Surrogate-model predictions

CuAu-I ordered InGaAs2, nearest-neighbour configuration of substitutional Zn on the Ga site and the Ag-on-In substitution, an ordered alloy / ML-HSE06 (remark: shallow levels aren't counted) / -1/-2 level, VBM-referenced 0.35 eV
β-Ga2O3, complex of a F_O substitution and a Ga_i interstitial / surrogate HSE06 (remark: shallow levels aren't counted) / (+2/0) level measured from the valence band maximum 3.97 eV
α-quartz SiO2, Hf_Si-Sc_Si pair / surrogate HSE06 (remark: shallow levels aren't counted) / location of ε(0/-1) above the valence band edge 1.92 eV
ceria (CeO2) (Fm-3m), As_Ce-Ga_Ce pair / ML-HSE06 (remark: shallow levels aren't counted) / transition level for -2/-4 relative to the VBM 3.38 eV